A fitted model's guesses for real and hypothetical materials (not simulated directly).

HfSe2 (Fd-3m), (110) surface, from the bulk band edges / ML-DFT-HSE06 / ionization potential 6.0 eV
AgAuGeSe3 (No. 9), (11-1) facet, from the bulk band edges / ML-DFT-HSE06 / ionization potential 6.0 eV
LiSr2Al(CN2)4 (No. 15), (10-1) facet, from the bulk band edges / ML-DFT-HSE06 / ionization potential 6.2 eV
ErPS4 (No. 12), (10-1) facet, from the bulk band edges / ML-DFT-HSE06 (remark: 4f levels left out) / ionization potential 7.0 eV
Ca5Sb3F (No. 140), (001) facet, from the bulk band edges / ML-r2SCAN+rVV10 / ionization potential 3.8 eV
Ba3Zn2O5 (No. 60), (001) facet, from the bulk band edges / ML-DFT-HSE06 / ionization potential 4.6 eV
La2Te3O12 (No. 40), (110) facet, from the bulk band edges / ML-DFT-r2SCAN / ionization potential 7.4 eV
Ga2Si2O7 (No. 14), (100) facet, from the bulk band edges / ML-DFT-HSE06 / ionization potential 10.0 eV
Li3BaCaPN4 (No. 9), (100) facet, from the bulk band edges / ML-DFT-r2SCAN / ionization potential 2.2 eV
Sr2PO3N (Pnma), (100) surface, from the bulk band edges / ML-DFT-r2SCAN / ionization potential 4.2 eV
LiGa3P2Se2 (No. 115), (001) facet, from the bulk band edges / ML-DFT-HSE06 / ionization potential 4.2 eV
K4MnMo4O15 (No. 147), (02-21) facet, from the bulk band edges / ML-DFT-r2SCAN / ionization potential 5.6 eV
Ca3P2As4 (No. 14), (10-1) facet, from the bulk band edges / ML-DFT-r2SCAN / ionization potential 4.2 eV
Sr3Ga10HfO20 (No. 12), (010) facet, from the bulk band edges / ML-DFT-HSE06 / ionization potential 8.0 eV
HoGdSe3 (No. 62), (001) facet, from the bulk band edges / ML-DFT-HSE06 (remark: 4f levels left out) / ionization potential 5.7 eV
Ba5CuO6 (No. 12), (131) facet, from the bulk band edges / ML-DFT-r2SCAN / ionization potential 3.0 eV